At the ML-r2SCAN+rVV10 level, the SiGe (110) (F-43m)/KPrS<sub>2</sub> (10-14) (R-3m) interface, fit 2 shows a shortest interatomic distance across the interface of 2.22 Å.
At the ML-r2SCAN+rVV10 level, P63/mmc Mg(10-11) on Fm-3m TiN(100) shows a shortest interatomic distance across the interface of 2.16 Å.
According to ML-r2SCAN+rVV10, the MoTe<sub>2</sub> (001) (P2<sub>1</sub>/m)/La<sub>2</sub>O<sub>2</sub>S (01-11) (P-3m1) interface has a shortest interatomic distance across the interface of 3.28 Å.
According to ML-r2SCAN+rVV10, the Pd<sub>7</sub>Se<sub>4</sub> (100) (P2<sub>1</sub>2<sub>1</sub>2)/Ca<sub>2</sub>AsI (0001) (R-3m) interface has a shortest interatomic distance across the interface of 2.58 Å.
At the ML-r2SCAN+rVV10 level, F-43m BeS(110) on F-43m BAs(110) shows a shortest interatomic distance across the interface of 1.91 Å.
According to ML-r2SCAN+rVV10, the Fe<sub>3</sub>C (110) (Pnma)/SrTiO<sub>3</sub> (110) (Pm-3m) interface, fit 2 has a shortest interatomic distance across the interface of 1.84 Å.
At the ML-r2SCAN+rVV10 level, the TiN (100) (Fm-3m)/Ta<sub>2</sub>O<sub>5</sub> (100) (C2/c) interface shows a shortest interatomic distance across the interface of 2.04 Å.
According to ML-r2SCAN+rVV10, the Hf<sub>3</sub>AlN (021) (Cmcm)/GaP (110) (F-43m) interface, fit 2 has a shortest interatomic distance across the interface of 2.46 Å.
According to ML-r2SCAN+rVV10, the NaAlF<sub>4</sub> (010) (Cmcm)/SrWO<sub>4</sub> (001) (I4<sub>1</sub>/a) interface has a shortest interatomic distance across the interface of 2.41 Å.
At the ML-r2SCAN+rVV10 level, the InF<sub>3</sub> (01-12) (R-3c)/Ba<sub>2</sub>ZnN<sub>2</sub> (001) (I4/mmm) interface shows a shortest interatomic distance across the interface of 2.62 Å.
According to ML-r2SCAN+rVV10, the Ca (110) (Fm-3m)/ZnSnF<sub>6</sub> (11-20) (R-3) interface has a shortest interatomic distance across the interface of 2.08 Å.
According to ML-r2SCAN+rVV10, the TaN (100) (Fm-3m)/ZnGa<sub>2</sub>O<sub>4</sub> (100) (Fd-3m) interface has a shortest interatomic distance across the interface of 1.90 Å.